{"compound": "AgMg2Ni8", "space_group": "C2/m", "method": "ML-DFT-r2SCAN", "imaginary dielectric function ε_2 (interband only) at 1.5 eV": 25.1}
{"compound": "Ti6MnGe", "space_group": "Pmna", "method": "ML-DFT-r2SCAN", "imaginary dielectric function ε_2 (interband only) at 1.5 eV": 30.9}
{"compound": "Mg11SrZn", "space_group": "C2/m", "method": "ML-DFT-r2SCAN", "imaginary dielectric function ε_2 (interband only) at 1.5 eV": 33.6}
{"compound": "As2NiY6", "space_group": "P-62m", "method": "ML-DFT-r2SCAN", "imaginary dielectric function ε_2 (interband only) at 1.5 eV": 17.7}
{"compound": "TiMn4Zn6Cu2Au5", "space_group": "P4/mmm", "method": "ML-DFT-r2SCAN", "imaginary dielectric function ε_2 (interband only) at 1.5 eV": 21.9}
{"compound": "Al2Ge6Ir3Ru7Y15", "space_group": "P4mm", "method": "ML-DFT-r2SCAN", "imaginary dielectric function ε_2 (interband only) at 1.5 eV": 23.1}
{"compound": "Os7Sc4Sn6", "space_group": "Im-3m", "method": "ML-DFT-r2SCAN", "imaginary dielectric function ε_2 (interband only) at 1.5 eV": 18.9}
{"compound": "AgP3Ru6", "space_group": "Cm", "method": "ML-DFT-r2SCAN", "imaginary dielectric function ε_2 (interband only) at 1.5 eV": 33.1}
{"compound": "Au9CaCs2", "space_group": "R-3m", "method": "ML-DFT-r2SCAN", "imaginary dielectric function ε_2 (interband only) at 1.5 eV": 12.3}
{"compound": "C5HfW4", "space_group": "R3m", "method": "ML-DFT-r2SCAN", "imaginary dielectric function ε_2 (interband only) at 1.5 eV": 17.6}
{"compound": "Nd3ScGa24MoRh3", "space_group": "C2", "method": "ML-DFT-r2SCAN", "imaginary dielectric function ε_2 (interband only) at 1.5 eV": 37.3}
{"compound": "BaFe5GeMn4Pb", "space_group": "P21/c", "method": "ML-DFT-r2SCAN", "imaginary dielectric function ε_2 (interband only) at 1.5 eV": 23.4}
{"compound": "Cs3Tl3Zn2GeAu4", "space_group": "Cmcm", "method": "ML-DFT-r2SCAN", "imaginary dielectric function ε_2 (interband only) at 1.5 eV": 17.2}
{"compound": "Ca2Rh5GaSi2", "space_group": "P4/mbm", "method": "ML-DFT-r2SCAN", "imaginary dielectric function ε_2 (interband only) at 1.5 eV": 21.5}
{"compound": "Nb3S2TaZr2", "space_group": "P-6m2", "method": "ML-DFT-r2SCAN", "imaginary dielectric function ε_2 (interband only) at 1.5 eV": 32.7}
{"compound": "La4NTa2", "space_group": "I4/mmm", "method": "ML-r²SCAN+rVV10", "imaginary dielectric function ε_2 (interband only) at 1.5 eV": 27.0}